These calculated values have been blurred a little, so none is exact

Within approximate HSE06, Si at a C site beside F at a C site in 4H-SiC (space group P63mc) is found to have a binding energy for F_C(-1) + Si_C(0) → F_C–Si_C(-1) of 2.2 eV.

The Sr_Hf substitutional defect next to N substituting for O in HfO2 (space group Pca21) was studied in approximate HSE06, where its complex binding energy, N_O(+2) + Sr_Hf(-2) → N_O–Sr_Hf(0) equals 1.39 eV.